Estimated by a model fitted to DFT

Calculations on a cubic ThN(100)/orthorhombic Ru2Si(001) junction with ML-predicted r²SCAN+rVV10 yield a separation work of 2.86 J/m².

Calculations on a hexagonal Nb2AlC(0001)/orthorhombic VB(001) junction with ML-predicted r²SCAN+rVV10 yield a separation work of 5.45 J/m².

Calculations on Fd-3m SrPd2(100) on P6/mmm LaCu2(10-11) with ML-predicted r²SCAN+rVV10 yield a separation work of 2.34 J/m².

Calculations on Pnma PtSi(101) on Pnma Sn2S3(101) with ML-predicted r²SCAN+rVV10 (remark: this method failed a lab check: work of separation) yield a separation work of 0.99 J/m².

Calculations on P6322 BaAl2O4(0001) on Pn-3m Cu2O(111) with ML-predicted r²SCAN+rVV10 yield a separation work of 1.67 J/m².

With ML-predicted r²SCAN+rVV10, we obtain for a cubic LaCd(111)/trigonal CaMg2Bi2(0001) junction (remark: this method failed a lab check: work of separation) a separation work of 1.39 J/m².

Calculations on an orthorhombic YGe3(010)/cubic PrCd(110) junction with ML-predicted r²SCAN+rVV10 yield a separation work of 2.24 J/m².

Calculations on an orthorhombic HfGe2(010)/cubic RuGe(100) junction with ML-predicted r²SCAN+rVV10 (remark: this method failed a lab check: work of separation) yield a separation work of 3.07 J/m².

With ML-predicted r²SCAN+rVV10, we obtain for P-3m1 Ag2F(10-10) on F-43m SiGe(110) (remark: this method failed a lab check: work of separation) a separation work of 2.18 J/m².

Calculations on Fm-3m AgCl(100) on Amm2 BaTiO3(100) with ML-predicted r²SCAN+rVV10 yield a separation work of 1.17 J/m².

With ML-predicted r²SCAN+rVV10, we obtain for Fm-3m LiBr(110) on F-43m ScAuSn(110) a separation work of 0.58 J/m².

Calculations on a hexagonal Lu(10-10)/cubic Ag(110) junction with ML-predicted r²SCAN+rVV10 yield a separation work of 2.59 J/m².

With ML-predicted r²SCAN+rVV10, we obtain for the interface between Cd(0001) and berlinite-structured GaPO4(01−12) (remark: this method failed a lab check: a work of adhesion's change between two substrates) an ideal work of separation (W_sep) of 0.32 J/m².

Calculations on a cubic LaRh2(111)/trigonal ZrTe2(0001) junction with ML-predicted r²SCAN+rVV10 yield a separation work of 1.57 J/m².

With ML-predicted r²SCAN+rVV10, we obtain for a monoclinic Ni3Sn4(001)/monoclinic Gd3BiO3(100) junction (remark: this method failed a lab check: work of separation) a separation work of 1.34 J/m².

With ML-predicted r²SCAN+rVV10, we obtain for Ca(001) on TaN(110) (rock salt structure) (remark: this method has passed no lab check, and failed one on pairs that react) an ideal work of separation (W_sep) of 2.86 J/m².

Calculations on a cubic NdZn(110)/tetragonal CuAu(110) junction with ML-predicted r²SCAN+rVV10 yield a separation work of 2.76 J/m².

With ML-predicted r²SCAN+rVV10, we obtain for a tetragonal Ta2B(001)/cubic TlBr(110) junction (remark: this method failed a lab check: work of separation) a separation work of 1.29 J/m².

Calculations on a cubic Ba3SnO(100)/cubic Cu(100) junction with ML-predicted r²SCAN+rVV10 yield a separation work of 1.75 J/m².

With ML-predicted r²SCAN+rVV10, we obtain for Pnma TiSi(110) on P63/mmc Pt2B(0001) a separation work of 3.54 J/m².

With ML-predicted r²SCAN+rVV10, we obtain for a cubic LaCd(100)/hexagonal LaSeF(10-12) junction (remark: this method failed a lab check: work of separation) a separation work of 1.5 J/m².

Calculations on a cubic CsPbCl3(100)/orthorhombic AgCuS(010) junction with ML-predicted r²SCAN+rVV10 yield a separation work of 0.46 J/m².

With ML-predicted r²SCAN+rVV10, we obtain for a cubic AgI(110)/cubic Si(110) junction a separation work of 1.03 J/m².

Calculations on P63/mmc Hf(0001) on P-43m Cu3VSe4(110) with ML-predicted r²SCAN+rVV10 (remark: this method failed a lab check: work of separation) yield a separation work of 2.18 J/m².

Calculations on P6/mmm TiB2(10-11) on I-4 ZnAl2Se4(100) with ML-predicted r²SCAN+rVV10 (remark: this method failed a lab check: work of separation) yield a separation work of 0.85 J/m².

With ML-predicted r²SCAN+rVV10, we obtain for a tetragonal BaNb4O6(001)/tetragonal MgSiAs2(101) junction (remark: this method failed a lab check: work of separation) a separation work of 0.97 J/m².

With ML-predicted r²SCAN+rVV10, we obtain for an orthorhombic La3TaO7(100)/tetragonal SmSF(001) junction a separation work of 0.71 J/m².

Calculations on a cubic ZrRu(100)/cubic Na2Se(111) junction with ML-predicted r²SCAN+rVV10 (remark: this method failed a lab check: work of separation) yield a separation work of 1.02 J/m².

Calculations on a rhombohedral CuGaO2(01-12)/SiC(110) [F-43m] junction with ML-predicted r²SCAN+rVV10 yield a separation work of 2.07 J/m².

Calculations on I41/amd Mo2N(001) on Pm-3m ScAl3(110) with ML-predicted r²SCAN+rVV10 yield a separation work of 3.19 J/m².

Calculations on a hexagonal Nb2AlC(0001)/cubic TiRe(100) junction with ML-predicted r²SCAN+rVV10 yield a separation work of 5.68 J/m².

With ML-predicted r²SCAN+rVV10, we obtain for a cubic HfN(100)/orthorhombic Ca3SiO(001) junction (remark: this method failed a lab check: work of separation) a separation work of 0.82 J/m².